Machine-learning estimates for materials that may not exist:

crystal & symmetry & system & method & remark & result \\
\hline
ScGa/AlGaSb$_{2}$ (110) Schottky contact & - & - & ML-r2SCAN with HSE06 band edges & this method failed a lab check & electron barrier 0.31 eV \\
a-CoMoB (atomic ratio Co:Mo:B = 69:6:25) & - & - & ML-r2SCAN meta-GGA & a learned potential made the glass; the modulus is about 15% above a fully relaxed glass's & Young's modulus 196 GPa \\
tetragonal HfH$_{2}$ (112) on β-Ag$_{2}$MoO$_{4}$ (111) & - & - & ML-r2SCAN+rVV10 with HSE06 band edges & this method failed a lab check & electron barrier 1.24 eV \\
Sc$_{2}$O$_{3}$ (110) with a RuAl (110) overlayer & - & - & ML-r2SCAN+rVV10 with HSE06 band edges & - & electron barrier 2.23 eV \\
Nb3AlV10 & R-3m & (10-14) surface & ML-RPBE & - & adsorption energy of H by RPBE -0.91 eV \\
CaO$_{6}$Rb$_{2}$Se$_{2}$ & C2 & - & ML-r2SCAN meta-GGA & - & hole mass 5.7 m_e \\
non-crystalline GeAsS (atomic ratio Ge:As:S = 39:26:35) & - & - & ML-r2SCAN+rVV10 & a learned potential made the glass & Young's modulus 37.3 GPa \\
BaCaO6Se2 & Ibam & H_i defect, in the growth regime where the defect forms most readily & ML-r2SCAN with HSE06 band edges & further charges may be stable & formation energy with Fermi level in mid gap 1.18 eV \\